{"compound": "PdBi3", "space_group": "C2/c, no. 15", "method": "ML-r2SCAN", "bulk modulus [GPa]": 56}